Output of a DFT surrogate (not first-principles results)

1L-SnS supported on Y(0001) by ML-r2SCAN+rVV10 → unrelaxed interfacial cleavage energy 4.32 J/m2
1L-Bi2Se3 supported on HfSiS by ML-r2SCAN+rVV10 → unrelaxed interfacial cleavage energy 0.30 J/m2
1L-MoTe2 supported on HfSiS by ML-r2SCAN+rVV10 → unrelaxed interfacial cleavage energy 0.32 J/m2
1L-α-In2Se3 (tetrahedral In down) supported on PdTe2 by ML-r2SCAN+rVV10 → unrelaxed interfacial cleavage energy 0.28 J/m2
1L-PtTe2 supported on Pb(111) by ML-r2SCAN+rVV10 → unrelaxed interfacial cleavage energy 0.53 J/m2
1L-Sb2Te3 supported on AuAl2(111) by ML-r2SCAN+rVV10 → unrelaxed interfacial cleavage energy 0.79 J/m2
1L-PtSe2 supported on Ni(100) by ML-r2SCAN+rVV10 → unrelaxed interfacial cleavage energy 1.83 J/m2
1L-MoSi2N4 supported on TiS2 by ML-r2SCAN+rVV10 → unrelaxed interfacial cleavage energy 0.29 J/m2
1L-SnSe2 supported on PtTe by ML-r2SCAN+rVV10 → unrelaxed interfacial cleavage energy 0.31 J/m2
1L-Sb2Te3 supported on Td-MoTe2 by ML-r2SCAN+rVV10 → unrelaxed interfacial cleavage energy 0.27 J/m2
1L-α-In2Se3 (tetrahedral In down) supported on TiS2 by ML-r2SCAN+rVV10 → unrelaxed interfacial cleavage energy 0.24 J/m2
1L-BiOBr supported on Cd(10-10) by ML-r2SCAN+rVV10 → unrelaxed interfacial cleavage energy 0.28 J/m2
1L-ZrS2 supported on Re(0001) by ML-r2SCAN+rVV10 → unrelaxed interfacial cleavage energy 1.76 J/m2
monolayer PdS2 on Ir(100) by ML-r2SCAN+rVV10 → unrelaxed interfacial cleavage energy 2.69 J/m2
1L-GaSe supported on Sb(01-12) by ML-r2SCAN+rVV10 → unrelaxed interfacial cleavage energy 0.29 J/m2
1L-SnSe supported on Co(0001) by ML-r2SCAN+rVV10 → unrelaxed interfacial cleavage energy 2.30 J/m2
1L-Bi2Se3 supported on PdBi2 by ML-r2SCAN+rVV10 → unrelaxed interfacial cleavage energy 0.40 J/m2
1L-PtTe2 supported on ZrSiSe by ML-r2SCAN+rVV10 → unrelaxed interfacial cleavage energy 0.32 J/m2
1L-MoTe2 supported on Ta2Se by ML-r2SCAN+rVV10 → unrelaxed interfacial cleavage energy 0.34 J/m2
monolayer InSe on graphite by ML-r2SCAN+rVV10 → unrelaxed interfacial cleavage energy 0.26 J/m2
monolayer SnO on Ti3C2Cl2 by ML-r2SCAN+rVV10 → unrelaxed interfacial cleavage energy 0.19 J/m2
1L-Bi2Se3 supported on Cu(111) by ML-r2SCAN+rVV10 → unrelaxed interfacial cleavage energy 1.09 J/m2
1L-GeSe supported on Re(0001) by ML-r2SCAN+rVV10 → unrelaxed interfacial cleavage energy 2.69 J/m2
1L-Bi2Te3 supported on PdTe2 by ML-r2SCAN+rVV10 → unrelaxed interfacial cleavage energy 0.30 J/m2